Estimated by a model fitted to DFT

SiC, I substituting Si and migrating via a Si vacancy carrying total charge -2, 4H; ML-HSE06; activation energy for migration 3.96 eV